Neural-network predictions for materials that may not exist (not simulated directly).

When CaPd$_{15}$Bi$_4$ (P-62m) is calculated with ML-DFT-r2SCAN, the ε$_2$^inter(2 eV) is 27.4.
When Sc$_6$Rh$_2$Ga (Immm) is calculated with ML-DFT-r2SCAN, the ε$_2$^inter(5 eV) is 7.86.